These calculated values have been blurred a little, so none is exact

Q: What does approximate HSE06 give for substitutional N on the O site directly beside Mg at a site normally held by Hf in monoclinic HfO2 (remark: the host may rearrange around Mg_Hf–N_O(+5); Mg_Hf–N_O(+5) may not be converged; Mg_Hf–N_O(+3) has rearranged away from the named sites)?
A: The thermodynamic charge transition level (+5/+3) from the valence band is 0.64 eV.